Calculated results with some random noise added

formula & case & functional & charge-conserving binding energy for Al_Hf(-1) + Nb_Hf(0) → Al_Hf–Nb_Hf(-1) [eV] \\
\hline
monoclinic HfO2 & Al at a Hf site paired with a Nb_Hf substitution & approximate HSE06 & -0.13 \\